TlNiKCl<sub>6</sub> (P312, trigonal) / ML-r2SCAN+U+rVV10 shifted to the HSE06 gap / birefringence in the long-wavelength limit: 0.06